Approximate values from a learned model for known or invented materials (not first-principles results).

trigonal GaRu3Ta2 in P3m1, trigonal by ML-r2SCAN meta-GGA => predicted band-gap energy 0.00 eV
Pd3Ag2As2 in C2/m by ML-r2SCAN meta-GGA => predicted band-gap energy 0.00 eV
CaIr2Mg in Immm by ML-r2SCAN meta-GGA => predicted band-gap energy 0.00 eV
rhombohedral TbRbS2 in R-3m, rhombohedral by ML-rev-vdW-DF2 (remark: 4f levels left out) => predicted band-gap energy 2.16 eV
tetragonal Pd3CoCa2As4 in P-4m2, tetragonal by ML-r2SCAN meta-GGA => predicted band-gap energy 0.00 eV
SmCo3Ga2 in P6/mmm by ML-r2SCAN meta-GGA (remark: 4f levels left out) => predicted band-gap energy 0.00 eV
tetragonal MnPd5 in P4/mmm, tetragonal by ML-r2SCAN meta-GGA => predicted band-gap energy 0.00 eV
W2MoAl in P42/mmc by ML-r2SCAN meta-GGA => predicted band-gap energy 0.00 eV
cubic Ga6InZn8Zr in Pm-3m, cubic by ML-r2SCAN+rVV10 => predicted band-gap energy 0.00 eV
tetragonal Ga4AuNi5 in P4/mmm, tetragonal by ML-r2SCAN meta-GGA => predicted band-gap energy 0.00 eV
cubic Mo6Zn4KCs3O24 in P213, cubic by ML-r2SCAN meta-GGA => predicted band-gap energy 4.32 eV
Si2PSe in R-3m by ML-r2SCAN meta-GGA => predicted band-gap energy 0.13 eV